| Compound | Symmetry | Case | Method | Remark | Result |
|---|---|---|---|---|---|
| tetragonal ZnPd4Rh4 | I4/mmm | (301) facet | ML-r²SCAN | - | work function Φ 5.00 eV |
| amorphous (In2O3)0.606(Ta2O5)0.192(La2O3)0.125(SiO2)0.077 | - | - | ML-r²SCAN | a learned potential made the glass | ε(0) 18.2 |
| BiAl0.75Sc0.25O3/K0.5Na0.5TaO3 on BiAl0.25Sc0.75O3(001) | - | - | an ML model of a dielectric-dependent hybrid + spin-orbit coupling | this method failed a lab check | valence band offset Ev(BiAl0.75Sc0.25O3) − Ev(K0.5Na0.5TaO3) 0.81 eV |
| amorphous (MgO)0.58(SiO2)0.37(TiO2)0.05 | - | - | ML-r²SCAN | a learned potential made the glass | energy of formation (E_form) -2.94 eV atom⁻¹ |
| amorphous W77Si23 | - | - | ML-r²SCAN | a learned potential made the glass | formation energy relative to the pure elements 0.22 eV atom⁻¹ |
| Pb0.5Ba0.5SnO3/PbTi0.5Sn0.5O3 interface, coherently strained to (001)-oriented CaZr0.5Hf0.5O3 | - | - | an ML model of a dielectric-dependent hybrid + spin-orbit coupling | this method failed a lab check | valence band offset Ev(Ba0.5Pb0.5SnO3) − Ev(PbSn0.5Ti0.5O3) -0.77 eV |
| hexagonal Hf | P63/mmc | dilute Zn dopant | ML-r²SCAN | - | solution energy relative to the elemental solute 0.03 eV |
| monoclinic BaAsO2At | P21/m | - | ML-r²SCAN | - | hole mass 0.95 m0 |
| monoclinic TmY15O24 | C2 | - | ML-r²SCAN | - | hole mass 5.6 m0 |
| amorphous In45Ag36Zn19 oxide | - | - | ML-r2SCAN+rVV10 | a learned potential made the glass | Young's modulus (Y) 84 GPa |
| cubic YCoO3 | Pm-3m | - | ML-r2SCAN+U | without LO-TO splitting | maximum zone-center phonon frequency (no LO-TO splitting) 635 cm^-1 |
| AuCu3 deposited on c-BN(110) | - | - | ML-r²SCAN | - | specific interfacial energy 3.85 J m-2 |
| cubic Cr4CuSbMoS11 | F-43m | - | ML-r²SCAN | - | predicted band gap 0.00 eV |
| tetragonal La2Al18IrPd6Pt3 | I4/mcm | (213) facet | ML-r²SCAN | - | surface energy σ 1.52 J m-2 |
| orthorhombic BeSiAsP | I212121 | S substitutional on As | ML-r2SCAN with HSE06 band edges | further charges may be stable | acceptor ionization energy (0/−1) 1.77 eV |
| hexagonal Ba9Zr4Nb2VPt8O45 | P-6m2 | - | ML-r²SCAN | - | predicted band gap 0.00 eV |
| orthorhombic Ca2ZnHfS5 | Cmc21 | (130) facet, from the bulk band edges | ML-r²SCAN | - | ionization potential 5.75 eV |
| Hf3ZrAl6Zn2 | Pmmm | - | ML-r²SCAN | - | free-carrier plasma frequency 4.41 eV |
| single-layer InSe in contact with Pt(110) | - | - | ML-r2SCAN+rVV10 with HSE06 band edges | this method failed a lab check | n-type barrier height 0.59 eV |
| Li2AgSb(110) deposited on Ge(110), fit 2 | - | - | ML-r2SCAN+rVV10 with HSE06 band edges | - | valence band offset Ev(Li2AgSb) − Ev(Ge) 0.29 eV |
| PbSe(100)/PdGe(011) interface | - | - | ML-r2SCAN+rVV10 | this method failed a lab check | ideal work of separation (W_sep) 0.86 J m-2 |
| ZnSc2Te4 | P-3m1 | - | ML-r2SCAN+rVV10 | - | me* 0.51 m0 |
| trigonal La2TeS2 | P-3m1 | - | ML-r2SCAN+rVV10 | - | me* 0.73 m0 |
| orthorhombic ZnNaO3 | Pnma | - | ML-r2SCAN+U | - | me* 1.68 m0 |
| InP/AlAs interface, coherently strained to (110)-oriented GaAs0.75P0.25 | - | - | ML-HSE06 + spin-orbit coupling | this method failed a lab check | conduction band offset Ec(AlAs) − Ec(InP) 0.23 eV |
| Ga0.6875Al0.3125As/AlAs interface, coherently strained to (110)-oriented MgS0.5Te0.5 | - | - | ML-HSE06 + spin-orbit coupling | this method failed a lab check | valence band offset Ev(Al0.3125Ga0.6875As) − Ev(AlAs) 0.37 eV |
| tetragonal CoW5 | P4/mmm | - | ML-r²SCAN | - | incompressibility 303 GPa |
| orthorhombic CrSi4O11 | Pmc21 | - | ML-r2SCAN+U | - | ΔHf -2.67 eV atom⁻¹ |
| monoclinic K4Pu2MnF18 | C2/c | - | ML-HSE06 | - | predicted band gap 2.88 eV |
| tetragonal LaRhSiN | P4/nmm | (001) facet | ML-r²SCAN | - | work function Φ 1.99 eV |
| single-layer InSe in contact with VS2 | - | - | ML-r2SCAN+rVV10 | - | unrelaxed W_sep 0.25 J m-2 |
| rhombohedral LiAuS | R32 | - | ML-r²SCAN | - | ε∞ (r2SCAN) 6.05 |